ML estimates for materials that may not exist (not simulated directly)

When ScHfAu4 [No. 12] is calculated with ML-r²SCAN, the Im ε_inter at ħω = 3 eV is 14.1. We ran ML-r²SCAN on Mn3Ru4Ir9 [No. 166] and found that its electronic density of states at the Fermi level N(EF) is 0.84 per eV per atom. When AgBe2AlSe4 [No. 121] is calculated with ML-r²SCAN+rVV10, the highest LO phonon frequency at Γ is 517 cm⁻¹. We ran ML-r²SCAN on Hf6Zn7In2Pd4 [No. 194] and found that its maximum Drude plasma frequency is 3.11 eV. We ran ML-r²SCAN on KAg2AlO3 [No. 59] (300 K) and found that its cutoff frequency for 50% of the phonon heat transport is 62.2 cm⁻¹. When Hg2Sb2O7 [No. 2] is calculated with ML-r²SCAN shifted to the HSE06 gap, the n∞ is 2.10. We ran ML-r²SCAN on CaPd2CuB [No. 166] and found that its DOS at EF is 0.244 per eV per atom. When Ta3Nb3B2Ru2 [No. 176] is calculated with ML-r²SCAN, the Im ε_inter at ħω = 1.5 eV is 35.8. We ran ML-r²SCAN on CaPt(InO3)2 [No. 148] and found that its widest gap in the phonon density of states is 43 cm⁻¹. We ran ML-r²SCAN+rVV10 shifted to the HSE06 gap on C14H12Br4 [No. 2] and found that its predicted onset energy in excess of the band gap Eg is 0.109 eV. When AuLuO2 [No. 194] is calculated with ML-HSE06, the crystal density is 10.6 g cm⁻³. When Ge3IrOs2Pt12Se [No. 63] is calculated with ML-r²SCAN, the net magnetization is 0.000 μB/atom. When Ba2ScInO5 [No. 46] is calculated with ML-r²SCAN, the predicted lowest direct bandgap including spin-orbit interaction is 2.46 eV. When SnGeSe2 [Pmn21] is calculated with ML-r²SCAN+rVV10, the tensile modulus is 51 GPa. We ran ML-r²SCAN+U on Pu3Cu7Ag3B2O22 [No. 64] (300 K) and found that its cutoff frequency for 90% of the phonon heat transport is 177 cm⁻¹. When Cs4RbTl3Cl8 [No. 166] is calculated with ML-r²SCAN+rVV10, the hole effective mass in the ab plane is 5.0 m₀.